Surrogate-model predictions

{"compound": "Pnnm Zr2Se(100) on Pm-3m NiAl(111)", "method": "ML-predicted r2SCAN+rVV10", "work of separation (WoS) [J m⁻²]": 2.4}
{"compound": "film of Co₂MnGa (110) (Fm3̄m) on HoRh (110) (Pm3̄m)", "method": "ML-predicted r2SCAN+rVV10", "work of separation (WoS) [J m⁻²]": 3.39}
{"compound": "Ni (001)/KMgF₃ (110) stack", "method": "ML-predicted r2SCAN+rVV10", "remark": "this method failed a lab check: a work of adhesion's change between two substrates", "interfacial cleavage energy [J m⁻²]": 0.65}
{"compound": "RuAl (110)/Ni₂Si (210) stack", "method": "ML-predicted r2SCAN+rVV10", "remark": "this method has passed no lab check, and failed one on pairs that react", "interfacial cleavage energy [J m⁻²]": 4.13}
{"compound": "film of Y₃Ge₅ (010) (Fdd2) on Al (100) (Fm3̄m)", "method": "ML-predicted r2SCAN+rVV10", "work of separation (WoS) [J m⁻²]": 1.62}
{"compound": "film of CuS₂ (110) (Pa3̄) on Ni₂B (101) (I4/mcm)", "method": "ML-predicted r2SCAN+rVV10", "work of separation (WoS) [J m⁻²]": 2.4}
{"compound": "film of Ir (111) (Fm3̄m) on TiSi₂ (010) (Cmcm)", "method": "ML-predicted r2SCAN+rVV10", "work of separation (WoS) [J m⁻²]": 5.1}
{"compound": "film of Au (100) (Fm3̄m) on WSi₂ (101) (I4/mmm)", "method": "ML-predicted r2SCAN+rVV10", "work of separation (WoS) [J m⁻²]": 2.81}
{"compound": "film of FePt (100) (P4/mmm) on NaMgF₃ (001) (Pnma)", "method": "ML-predicted r2SCAN+rVV10", "remark": "this method failed a lab check: work of separation", "work of separation (WoS) [J m⁻²]": 0.74}
{"compound": "film of TbN (100) (Fm3̄m) on SrTiN₂ (001) (P4/nmm)", "method": "ML-predicted r2SCAN+rVV10", "work of separation (WoS) [J m⁻²]": 0.78}
{"compound": "Pm-3m ScPt(110) on R-3m Sr3P2O8(0001)", "method": "ML-predicted r2SCAN+rVV10", "remark": "this method failed a lab check: work of separation", "work of separation (WoS) [J m⁻²]": 1.2}
{"compound": "Zn (0001)/PbO (001) stack", "method": "ML-predicted r2SCAN+rVV10", "remark": "this method failed a lab check: a work of adhesion's change between two substrates", "interfacial cleavage energy [J m⁻²]": 0.35}
{"compound": "Pm-3m LuPd(100) on P-3m1 Sc2C(01-11)", "method": "ML-predicted r2SCAN+rVV10", "work of separation (WoS) [J m⁻²]": 2.41}
{"compound": "film of Pd₄S (110) (P4̄2₁c) on Cu₃VS₄ (110) (P4̄3m)", "method": "ML-predicted r2SCAN+rVV10", "remark": "this method failed a lab check: work of separation", "work of separation (WoS) [J m⁻²]": 1.93}
{"compound": "film of MgPd (110) (Pm3̄m) on Ag₃PSe₄ (010) (Pmn2₁)", "method": "ML-predicted r2SCAN+rVV10", "remark": "this method failed a lab check: work of separation", "work of separation (WoS) [J m⁻²]": 1.28}
{"compound": "film of CaHCl (001) (P4/nmm) on Sr₃P₂O₈ (0001) (R3̄m)", "method": "ML-predicted r2SCAN+rVV10", "work of separation (WoS) [J m⁻²]": 0.21}